Neural-network predictions for possibly hypothetical materials (not first-principles results)

| crystal | symmetry | system | method | remark | result |
|---|---|---|---|---|---|
| SnZnAg2Se2S2 | Pc, #7 | (010)-oriented surface | an ML model of the study of adsorption in HSE06+D4 (starting from r2SCAN+rVV10's structures) | - | adsorption energy ΔE_S calculated with HSE06+D4 0.79 eV |
| glassy 35.2Y2O3-43.8TiO2-21.1Ta2O5 (mol%) | - | - | ML-r2SCAN+rVV10 | a learned potential made the glass | mass density 5.89 g cm⁻³ |
| RbBSe3 | P21/c, #14 | N incorporated on the Se sublattice | ML-HSE | further charges may be stable | ε(0/-) − Ev 0.86 eV |
| F-43m CuBr(110) on P42/mnm TiO2(110) | - | - | ML-r2SCAN+rVV10 with HSE06 band edges | - | valence band offset ΔEv (positive if lower in TiO2) 2.26 eV |
| AuIr47Ge16 | I4/mmm, #139 | - | ML-r²SCAN | - | E_form -0.08 eV/atom |
| KCs2As3O9 | R3, #146 | - | ML-r²SCAN | - | bulk modulus B0 19.9 GPa |
| Sc7Al2C3N7 | P4/m | (110) surface | ML-r2SCAN+rVV10 | - | WF 3.04 eV |
| ordered CdTe0.5Se0.5 | P-4m2, #115 | - | ML-r2SCAN+rVV10 | - | E_form -0.61 eV/atom |
| Re2Se3S | P-1 | - | ML-r²SCAN | - | electronic contribution to the dielectric constant from r2SCAN 11.5 |
| stack of two SbGaBr monolayers | - | - | ML-r2SCAN+rVV10 | this method failed a lab check | work of separation 0.211 J m⁻² |
| Ca5Sn2As6 | Pbam | C on As's site | ML-HSE | further charges may be stable | ε(0/-) − Ev 0.00 eV |
| PbHfxTi1−xO3 (x = 0.25)–La0.5Y0.5Al0.25Sc0.75O3 heterointerface, strained to PbTiO3 (001) | - | - | an ML model of a dielectric-dependent hybrid + SOC | this method failed a lab check | valence band offset ΔEv (positive if lower in La0.5Y0.5Al0.25Sc0.75O3) 1.01 eV |